# Output of a DFT surrogate

Task: estimate the ML-G0W0 with spin-orbit coupling result for UAg2Tl2S4 (C2/m).
Answer: estimated VBM–CBM gap 1.4 eV

Task: estimate the ML-GW (G₀W₀@r²SCAN) result for PbVTiCaSe6 (R-3).
Answer: estimated VBM–CBM gap 0.5 eV

Q: What does ML-hybrid DFT (HSE06) give for Fe2Te3 (iron(III) telluride) (Pmmn)?
A: The estimated VBM–CBM gap is 0.3 eV.

Task: estimate the ML-hybrid DFT (HSE06) result for TiIn2CoO6 (R3).
Answer: estimated VBM–CBM gap 3.2 eV

Q: What does ML-hybrid DFT (HSE06) give for CuZnTaSr4O8 (P2)?
A: The estimated VBM–CBM gap is 3.3 eV.

Task: estimate the ML-hybrid DFT (HSE06) result for Ga2BiSi (I-42d).
Answer: estimated VBM–CBM gap 0.0 eV

Q: What does ML-hybrid DFT (HSE06) give for Sr6BeSi6O18 (P1)?
A: The estimated VBM–CBM gap is 4.4 eV.

Task: estimate the ML-hybrid DFT (HSE06) result for Ba3SrF8 (Pm-3m).
Answer: estimated VBM–CBM gap 8.6 eV